Learned estimates of DFT results for real and hypothetical materials (not first-principles results):

## Au₂RhZn₈ (space group #12)
ML-r²SCAN results
total density of states (TDOS) at EF: 0.273 per eV per atom

## LiLaPF (space group #129)
ML-r2SCAN shifted to the HSE06 gap results
refractive index at 589 nm (E ⊥ c): 3.44

## ScInZnTe₂Se₂ (space group #5)
ML-r2SCAN+rVV10 shifted to the HSE06 gap results
ideal solar cell efficiency η (thickness L = 0.5 μm, direct absorption): 15.8 %

## SrSi₂Sb (space group #71)
ML-r²SCAN results
crystallographic density Dx: 4.30 g cm⁻³

## La12Mn3Cu3Ag2Pd4 (space group Pm)
ML-r²SCAN results
atomisation energy per atom: 4.13 eV per atom

## Ca₂SeS (space group #166), fluorine atom occupying a selenium lattice site, defect formation energy minimized over growth conditions
ML-r2SCAN+rVV10 with HSE06 band edges results
remark: further charges may be stable
formation energy at the VBM for charge state 0: 1.24 eV

## chalcopyrite BeGeP₂
ML-r²SCAN results
normal-incidence reflectivity from ε∞: 0.260

## AlₓGa₁₋ₓP (x = 0.75)/AlP₁₋ₓSbₓ (x = 0.0625) heterostructure, (001) orientation, at the in-plane lattice constant of GaAs
ML-HSE06 + spin-orbit coupling results
estimated Eg(Al₀.₇₅Ga₀.₂₅P): 1.84 eV

## Ti₃Nb₃N₅ (space group #12)
ML-PBEsol results
volume per atom: 10.6 Å3/atom

## YCa₆O₈ (space group #225)
ML-r2SCAN+rVV10 results
R(650 nm): 5.7 %

## Nb3Se6SO (space group Cm)
ML-r2SCAN+rVV10 results
ε2^inter(1.5 eV): 5.09

## Ca2LaUTe4 (space group P2/m)
ML-r2SCAN+rVV10 results
cohesive energy Ec including the spin-orbit interaction: 4.48 eV per atom

## Nb₂ZrC₃ (space group #164)
ML-r²SCAN results
atomisation energy per atom: 7.66 eV per atom

## Sr₂CrCu₅Ag₂Sb₂Pt₆ (space group #119)
ML-r²SCAN results
fraction of incident sunlight absorbed by an opaque specimen: 40.7 %

## K3NaMnCl6 (space group R-3c)
ML-r2SCAN+U+rVV10 shifted to the HSE06 gap results
ideal solar cell efficiency η (thickness L = 0.5 μm, direct absorption): 0.0 %

## RhMn₃ (space group #63)
ML-r²SCAN results
elastic tensor component C33: 206 GPa